monoclinic SnCuZn3 (No. 12); ML-r2SCAN; average interband ε₂ between 800 and 2500 nm 68.4
orthorhombic ZnRhFe2 (No. 47); ML-r2SCAN; average interband ε₂ between 800 and 2500 nm 33.3
Laves phase Ni3Ti2Si; ML-r2SCAN; average interband ε₂ between 800 and 2500 nm 47.8
orthorhombic CdYbBaP2 (No. 36); ML-r²SCAN+rVV10; average interband ε₂ between 800 and 2500 nm 5.8
tetragonal BaAl3Ge3Pt4 (No. 119); ML-r2SCAN; average interband ε₂ between 800 and 2500 nm 24.5
rhombohedral Rb8H3O (No. 166); ML-r²SCAN+rVV10; average interband ε₂ between 800 and 2500 nm 2.2
tetragonal La2Si (No. 129); ML-r2SCAN; average interband ε₂ between 800 and 2500 nm 30.5
Tb2Pt4CuP3 (P-4m2); ML-r2SCAN; average interband ε₂ between 800 and 2500 nm 24.9
tetragonal Pt2Sn2Al8Sr (No. 139); ML-r2SCAN; average interband ε₂ between 800 and 2500 nm 25.0
hexagonal SnTi4B2Te (No. 181); ML-r2SCAN; average interband ε₂ between 800 and 2500 nm 30.5
orthorhombic Au4AgV (No. 47); ML-r2SCAN; average interband ε₂ between 800 and 2500 nm 46.0
Ni15Zn4Sn (P4/mmm); ML-r2SCAN; average interband ε₂ between 800 and 2500 nm 54.6
tetragonal Ta4Zr4Ca (No. 87); ML-r2SCAN; average interband ε₂ between 800 and 2500 nm 48.6
tetragonal Pd2KP4 (No. 139); ML-r2SCAN; average interband ε₂ between 800 and 2500 nm 13.3
tetragonal B2YMgO (No. 123); ML-r²SCAN+rVV10; average interband ε₂ between 800 and 2500 nm 8.9
orthorhombic HfCo3 (No. 63); ML-r2SCAN; average interband ε₂ between 800 and 2500 nm 42.4
monoclinic Pd5Ir4Ni4Mn12Ti15 (No. 5); ML-r2SCAN; average interband ε₂ between 800 and 2500 nm 44.1
monoclinic Ir2CsO4 (No. 11); ML-r2SCAN; average interband ε₂ between 800 and 2500 nm 3.6
orthorhombic Ru5Ir5InLu2 (No. 26); ML-r2SCAN; average interband ε₂ between 800 and 2500 nm 67.2
tetragonal Co2BaGe2B (No. 123); ML-r2SCAN; average interband ε₂ between 800 and 2500 nm 20.7
monoclinic LuMg5Te6 (No. 12); ML-r²SCAN+rVV10; average interband ε₂ between 800 and 2500 nm 1.5
tetragonal RuBiSc2 (No. 123); ML-r2SCAN; average interband ε₂ between 800 and 2500 nm 29.3
rhombohedral NiPdS2 (No. 166); ML-r2SCAN; average interband ε₂ between 800 and 2500 nm 19.9
ScGaAl (P-62m); ML-r2SCAN; average interband ε₂ between 800 and 2500 nm 37.0